# Machine-learning estimates for possibly hypothetical materials (not calculations)

TaRhGe (Pnma, no. 62) was studied in ML-r²SCAN, where its enthalpy of formation equals -0.60 eV per atom.
La₂Mg₁₆Ag (R3m, no. 160) was studied in ML-r²SCAN, where its enthalpy of formation equals -0.09 eV per atom.
Within ML-r²SCAN+rVV10, CuMgInTe₃ (C222, no. 21) is found to have an enthalpy of formation of -0.53 eV per atom.
Ti₂Fe₂Sb₃Ru (C2/m, no. 12) was studied in ML-r²SCAN, where its enthalpy of formation equals -0.26 eV per atom.